Machine-learning estimates, not calculations

1. ordered zinc blende As2GaIn, interstitial tungsten diffusion, q=+2: ML-predicted DFT (r2SCAN) migration barrier 0.96 eV